Estimates, from a fitted model

# ML-estimated Debye temperature θ_D [K]; ML-estimated heat of formation [eV/atom]; ML-estimated room-temperature thermal conductivity [W/(cm K)]; ML-estimated bulk modulus B [GPa]
Re3Ge6.51Ga0.49 (Cmcm) 429 -0.05 0.102 173
CaAgGe2 290 -0.40 0.165 66
MgCd2N2 350 -0.13 0.062 112
Zr0.16Nb0.84 251 -0.04 0.217 153
Ca3.25Eu0.1Pr0.66Bi3 185 -1.03 0.0095 40.9
TbH3 430 -0.63 0.062 85
Mn3TiAs3Se8 210 -0.60 0.0141 36.3
ordered In0.5Al0.5 199 0.02 1.23 54